Machine-learning estimates, not calculations

| compound | theory | remark | work of separation [J/m²] |
|---|---|---|---|
| trigonal HfTe2(0001) on TiO2(100) (P42/mnm) | estimated r2SCAN+rVV10 | this method failed a lab check: work of separation | 0.25 |
| bcc Na(100) on 1:2 ordered perovskite Ba3MgNb2O9(01-11) | estimated r2SCAN+rVV10 | this method failed a lab check: work of separation | 1.24 |
| face-centered cubic Ag(111) on orthorhombic Ca2Si(011) | estimated r2SCAN+rVV10 | this method failed a lab check: work of separation | 1.37 |
| tetragonal Hf2Ge(211) on hexagonal Ho(0001) | estimated r2SCAN+rVV10 | - | 2.82 |
| cubic TiC(100) on hexagonal Be(0001) | estimated r2SCAN+rVV10 | - | 2.54 |
| monoclinic NbTe2(20-1) on monoclinic MoO2(010) | estimated r2SCAN+rVV10 | - | 0.34 |
| P6/mmm SrAg5(0001) on P-3m1 MgBe2N2(0001) | estimated r2SCAN+rVV10 | this method failed a lab check: work of separation | 0.95 |
| cubic Ge(110) on cubic NaCl(110) | estimated r2SCAN+rVV10 | - | 0.55 |
| F-43m ScPtSb(110) on P42/mnm MgF2(100) | estimated r2SCAN+rVV10 | - | 0.56 |
| tetragonal Zr2Si(101) on hexagonal MnTe(10-12) | estimated r2SCAN+rVV10 | this method failed a lab check: work of separation | 1.8 |
| orthorhombic Sc2S3(001) on TiO2(101) (I41/amd) | estimated r2SCAN+rVV10 | - | 1.13 |
| fcc Rh(100) on cubic LaMg(110) | estimated r2SCAN+rVV10 | - | 4.31 |